# Approximate values from a learned model for materials that may not exist

compound & symmetry & system & functional & result \\
\hline
KZn(CO3)(OH) & Pc & at 300 K & ML-r2SCAN meta-GGA & κ_lat without phonon-isotope scattering 1.04 W m⁻¹ K⁻¹ \\
Pd2Zr3 & P4/mmm & - & ML-r2SCAN meta-GGA & plasma energy 4.21 eV \\
Cs4NiO6V & C2 & - & ML-HSE06 hybrid DFT & estimated VBM–CBM gap 2.60 eV \\
ScTa & Cmcm & - & ML-r²SCAN, quasi-harmonic to first order & r2SCAN-calculated average linear thermal expansivity at room temperature 7.6 10⁻⁶/K \\